Predictions of a model fitted to DFT for materials that may not exist (not first-principles results).

Dy3Sc3Al4Ga4 (P21/c); ML-r²SCAN; incompressibility: 78 GPa